# Values estimated by a neural network for known or invented materials (not first-principles results)

With ML-r2SCAN+rVV10, we obtain for Te15.5Al11.4W5.7Sr1O66.3 glass (remark: a learned potential made the glass) a formation energy per atom of -2.0 eV atom⁻¹. With ML-r2SCAN+rVV10, we obtain for Ge in dilute solid solution in tin [R-3m, rhombohedral] an enthalpy of solution from the pure element of 0.5 eV. Calculations on GdSi on CdSe(10-10) with ML-r²SCAN yield an interfacial energy γ of -0.9 J/m2. Calculations on NbB2 on Si(001), with segregated P with ML-r²SCAN yield an interfacial energy γ of 1.4 J/m2. With ML-r2SCAN+U, we obtain for AgSrFeF6 [P-31c] (remark: without LO-TO splitting) a highest phonon wavenumber at q = 0 (without LO–TO splitting) of 514 1/cm. Calculations on Ni2InAlO5 [C2/m] with ML-r2SCAN+U yield a predicted energy gap of 2.2 eV. With ML-HSE, we obtain for NiTeO4·H2O [C2/c, monoclinic] an optical dielectric constant of 3.3. With ML-RPBE, we obtain for the (010) surface of RhVO4 [P21/c] a H adsorption energy (RPBE) of -1.2 eV. With ML-r²SCAN, we obtain for Tc2Nb2UTh [P-3m1, trigonal] a plasma frequency of 3.7 eV. Calculations on monolayer PdSe2 on Fe(110) with ML-r2SCAN+rVV10 yield a work of separation without relaxation of 3.8 J/m2. With ML-r2SCAN+rVV10, we obtain for monolayer Bi2Se3 on CoSi2(111) a work of separation without relaxation of 0.4 J/m2. With ML-r2SCAN+rVV10, we obtain for Ba4SeO3 [P2/m, monoclinic] (remark: without LO-TO splitting) a highest phonon wavenumber at q = 0 (without LO–TO splitting) of 363 1/cm. Calculations on amorphous Mg38Sb32Sc30 oxide with ML-HSE (remark: a learned potential made the glass) yield a predicted band gap including tail states of 4.4 eV. With ML-r2SCAN+rVV10 with HSE06 band edges, we obtain for monolayer Sb2Te3 on Pb(111) (remark: this method failed a lab check) an electron barrier height of -0.3 eV. Calculations on one bismuth and one magnesium atom with their lattice sites swapped in BiMg2O6V [Cmcm, orthorhombic] (charge: 0) with ML-r²SCAN yield a swap energy ΔE_swap for two nearby atoms of 1.9 eV. Calculations on Al4RuFe2(001) [C2/m, monoclinic] with ML-r²SCAN yield an E_ads of NH2 (r2SCAN) of -0.9 eV. Calculations on the Rh(110)–monolayer PdS2 interface with ML-r2SCAN+rVV10 yield a work of separation without relaxation of 2.5 J/m2. Calculations on Tm_{Mg} in Zn3Mg3Te2O12 [Ia-3d, cubic] (growth conditions most conducive to defect formation) with ML-r2SCAN with HSE06 band edges (remark: further charges may be stable) yield a defect formation energy E^f for a mid-gap Fermi level of -0.2 eV. Calculations on Zr29.5Ba2.8Al2.4O65.3 glass with ML-r²SCAN (remark: a learned potential made the glass) yield a zero-frequency dielectric constant of 22. With ML-r²SCAN, we obtain for Ti2HfCa3N6 [C2/m, monoclinic] an optical dielectric constant of 10. With ML-r²SCAN, we obtain for a largely disordered Al3Zr gate on a-ZrO2, with 4.5 O/nm² at the interface (remark: a learned potential made the glass; this method failed a lab check) an effective work function of 3.6 eV. With ML-r2SCAN+rVV10, we obtain for I41/amd Sn(110) on P63/mmc Zn(0001) (remark: this method failed a lab check) a W_sep of 1.0 J/m2. Calculations on Ta2Ac4O11(010) [P-1, triclinic] (from the bulk band edges) with ML-r²SCAN yield an E_vac − E_VBM of 5.7 eV. Calculations on K2CaSe2O6 [P3m1, trigonal] with ML-r²SCAN yield a total (electronic + ionic) dielectric constant of 8. Calculations on H_{i} in Zn3SeS2 [Cc, monoclinic] (growth conditions most conducive to defect formation) with ML-r2SCAN with HSE06 band edges (remark: further charges may be stable) yield a defect formation energy E^f for a mid-gap Fermi level of 2.1 eV. With ML-r²SCAN, we obtain for neutral V_{N} in NdZr7N8 [Fm-3m, cubic] (N-rich) an energy of formation of 3.4 eV. Calculations on germanium-arsenic-selenium-sulfur glass (17 at.% Ge, 17 at.% As, 19 at.% Se and 47 at.% S) with an ML model of a learned potential yield a dens. of 3.0 g/cm³. With ML-r²SCAN, we obtain for Si in Co at 900 K a Gibbs free energy of grain boundary segregation of -0.3 eV. Calculations on a neutral Ta vacancy in BaCa3Sc2Ta2O12 [Pn-3] (Ta-rich) with ML-r²SCAN yield an energy of formation of 16.5 eV. Calculations on Ti18.3Sr9.9Si8.4O63.4 glass with ML-r²SCAN (remark: a learned potential made the glass) yield a formation energy per atom of -3.1 eV atom⁻¹. With ML-r²SCAN, we obtain for Sn2Rh3La [P6/mmm, hexagonal] a compression modulus of 139 GPa. With ML-r2SCAN+rVV10 with HSE06 band edges, we obtain for tetragonal BaZrN2(001) on a half-Heusler LiZnP(110) substrate a valence-band edge of BaZrN2 above that of LiZnP of -0.2 eV.